Estimates from a network trained on simulations for real and hypothetical materials.

Calculations on Ba2Fe3Te2I8 (space group Cm, monoclinic) with ML-r2SCAN+U yield a conduction-band effective mass of 7.9 m0.

Calculations on Ra2HfSe2S2 (space group Cm) with ML-r2SCAN+rVV10 yield an effective mass (holes) of 0.84 m0.

With ML-r2SCAN+rVV10 with HSE06 band edges, we obtain for NiGe(001) [Pnma] on a ScAl3Sb4(010) [Cm] [wurtzite (11-20)] substrate (remark: this method failed a lab check) an n-SBH of 0.90 eV.

With ML-r2SCAN+rVV10, we obtain for Ga3SbSeS2 (space group Cm) an effective mass (holes) of 0.45 m0.

Calculations on HfNi4 (space group I4/m, tetragonal) with ML-DFT-r2SCAN yield a heat of formation of -0.30 eV/atom.

With ML-r2SCAN+U+rVV10, we obtain for CoAs2RuO7 (space group P-1, triclinic) a shear modulus of 53 GPa.

With ML-DFT-r2SCAN, we obtain for BaNi3Si2 (space group P63/mmc, hexagonal) a heat of formation of -0.51 eV/atom.

With ML-DFT-HSE06, we obtain for LaCuBSe3 (space group P63/m) a high-frequency dielectric constant of 6.59.

Calculations on amorphous TaHfBOx (Ta:Hf:B = 46:43:11) with ML-r2SCAN+rVV10 (remark: a learned potential made the glass) yield a formation energy of -3.25 eV/atom.

With ML-r2SCAN+rVV10, we obtain for amorphous TiTaPbOx (Ti:Ta:Pb = 47:43:10) (remark: a learned potential made the glass) an elastic modulus of 91 GPa.

With ML-r2SCAN and r2SCAN+rVV10, we obtain for Ba5TiSe5S2 (space group P-1, triclinic) a static εr of 12.0.

With ML-r2SCAN+rVV10, we obtain for a Ti4O5(101) [I4/m]/ZnSnAs2(100) [I-42d] stack (remark: this method failed a lab check) an interfacial work of separation of 2.64 J/m2.